Surrogate-model predictions (not simulated directly):

formula  symmetry  functional  result
orthorhombic FrMgBr3  Pnma  ML-r2SCAN+rVV10  hole mass 2.48 m_e
triclinic C30H30CoN4O10  P-1  ML-DFT-HSE06  estimated band gap 3.31 eV